ThNI [P4/nmm], (001) surface; ML-RPBE; E_ad of H using RPBE 2.19 eV
In3Ni2 [P-3m1], (0001) face; ML-RPBE; E_ad of O using RPBE 0.66 eV
SiAs7 [Fm-3m], (111) face; ML-RPBE; E_ad of O using RPBE 0.11 eV
AlCd2LiS4 [P2_1], (100) face; an ML model of the study of adsorption in HSE06 (starting from r2SCAN+rVV10's structures); HSE06 ΔE_ads(S) 0.86 eV
In2MgSiP4 [Imm2], (100) face; an ML model of the study of adsorption in HSE06 (starting from r2SCAN's structures); HSE06 ΔE_ads(F) -1.01 eV
BaPtGa [P213], (201) surface; ML-RPBE; *OH adsorption energy ΔE from RPBE -1.20 eV
MnAuZn4 [P6/mmm], (10-11) surface; ML-RPBE; *CO adsorption energy ΔE from RPBE -0.54 eV
Co11Ir4Ge5 [R-3m], (11-20) face; ML-DFT (r2SCAN); O adsorption energy (r2SCAN) -0.30 eV
ScGa [Pm-3m], (110) surface; ML-RPBE; *OH adsorption energy ΔE from RPBE -1.80 eV
Cu4Mg4NiO9 [Cm], (010) surface; ML-RPBE; E_ad of N using RPBE 2.34 eV
SrGe2O5 [Cmce], (001) surface; ML-DFT (r2SCAN); H adsorption energy (r2SCAN) 1.90 eV
Ta2BaO6 [C222], (001) face; ML-DFT (r2SCAN); F adsorption energy (r2SCAN) 1.09 eV
Hf2ScN [P63/mmc], (21-30) surface; ML-DFT (r2SCAN); H adsorption energy (r2SCAN) -1.43 eV
Zr3Cd2Cu3 [Cmcm], (010) surface; ML-RPBE; E_ad of N using RPBE -1.57 eV
Ga5Co6Re [Cmmm], (010) face; ML-RPBE; E_ad of O using RPBE 0.27 eV
Fe5Ta4Hf [P4/mmm], (214) face; ML-DFT (r2SCAN); ΔE_CH3* (r2SCAN) -0.37 eV